Output of a DFT surrogate (not simulated directly):

CuOF (P-1), (010) surface, from the bulk band edges; ML-DFT-r2SCAN; IP: 6.7 eV